crystal; symmetry; case; functional; result
KPbBiBr6; C2/c; temperature: 300; ML-r²SCAN+rVV10; average LTC at room temperature excluding isotope scattering, from r2SCAN Boltzmann transport calculations 0.36 W/(m·K)
PbSnSe; P213; temperature: 300; ML-r²SCAN+rVV10; average LTC at room temperature excluding isotope scattering, from r2SCAN Boltzmann transport calculations 1.13 W/(m·K)
hexagonal Ba2CrTaO6; P6_3/mmc; T/K = 300; ML-r²SCAN+U; lattice thermal conductivity κ_pure of isotopically pure material 6.2 W/(m·K)
monoclinic SbAgNiS4; P2_1/c; T/K = 300; ML-r²SCAN; lattice thermal conductivity κ_pure of isotopically pure material 1.72 W/(m·K)